These calculated values have been blurred a little, so none is exact.

Modelling interstitial F next to interstitial H in monoclinic ZrO2 (P21/c) (remark: F_i–H_i can rearrange into a lower defect) with approximate HSE06, one finds that the metastable transition level below conduction band (-1/-2) is 1.54 eV.
The approximate r2SCAN prediction for the partition energy (inside Si less inside Si0.75Ge0.25) of interstitial H at the Si/Si0.75Ge0.25(001) interface (1.66×10¹⁴ cm⁻²) (remark: the alloy is an ordered stand-in) is -0.1 eV.
As for the N(O)–F(O) complex in cubic scandium sesquioxide (Ia-3, No. 206) (remark: the host may rearrange around F_O–N_O(+5)), the binding energy (positive if they attract) (F_O(+1) + N_O(+4) → F_O–N_O(+5)) with approximate r2SCAN comes out at -1.10 eV.
Using approximate HSE06 + spin-orbit coupling, we find that the electron barrier from the first layer into the second for the junction between AlAs0.125Sb0.875 and GaSb grown on InAs(001) is about -0.37 eV.
In the approximate HSE06 description of interstitial O at the Ge/Si(110) interface (1.59×10¹⁴ cm⁻²), the segregation energy (from the interior of Si) is -0.01 eV.
For reference, the approximate HSE06 binding energy (positive if they attract) (between neutral defects) for the Be(i)–Sc(Ga) complex in wurtzite gallium mononitride is about 0.46 eV.
Based on approximate HSE06, the segregation energy (from the interior of Si0.5Ge0.5) for substitutional Zn on Ge or Si sites at the Si0.5Ge0.5/Si(110) interface (1.19×10¹⁴ cm⁻²) (remark: the alloy is an ordered stand-in) is estimated at about 0.0 eV.
Estimated partition energy (inside Ge less inside Si) for Sb in place of Ge or Si at the interface of Ge on Si(110) (1.59×10¹⁴ per cm²) (approximate HSE06): about 0.02 eV.
System: the O(P)–Mg(In) complex in ZB indium monophosphide; functional: approximate r2SCAN; lowest energy found relative to the nearest pair (charge 0, 4.9 Å apart): 0.66 eV.
